Estimated by a model fitted to DFT

Task: estimate the ML-HSE06 result for the Zn_Si substitutional defect paired with the O-on-N substitution at nearest-neighbour distance in β-Si3N4.
Answer: energy released by the reaction O_N(+1) + Zn_Si(-2) → O_N–Zn_Si(-1) 2.38 eV

Q: What does ML-predicted HSE06 give for Ni at an interstitial site as a nearest neighbour of the In-on-Hf substitution in monoclinic HfO2?
A: The equilibrium binding energy at the host's own trapped hole's level is 0.42 eV.

Q: What does ML-predicted HSE06 give for a complex of an extra, interstitial carbon atom and an extra, interstitial copper atom in α-Al2O3?
A: The binding energy evaluated at mid-gap is 1.05 eV.

Task: estimate the ML-predicted HSE06 result for Al substituting for Si paired with Te on the C sublattice at nearest-neighbour distance in 4H-SiC.
Answer: equilibrium binding energy at mid-gap 1.36 eV

Task: estimate the estimated HSE06 result for Ta at a site normally held by Hf directly beside Ti occupying one Hf site in hafnon, HfSiO4.
Answer: binding energy for Ta_Hf(+1) + Ti_Hf(-1) → Ta_Hf–Ti_Hf(0) 0.41 eV

Q: What does surrogate HSE06 give for the 1NN complex of one Fe atom in an interstitial position with Sb substituting for C in diamond?
A: The binding energy at E_F = the conduction band's bottom is 2.24 eV.

Task: estimate the estimated HSE06 result for Cl on O's site next to I on O's site in β-Ga2O3.
Answer: pair binding energy at total charge +4 -0.6 eV

Task: estimate the ML-predicted HSE06 result for the Na_Zr-V_O complex in HfZrO4 (Pc) (an ordered alloy).
Answer: binding energy (positive if they attract) (between neutral defects) 6.58 eV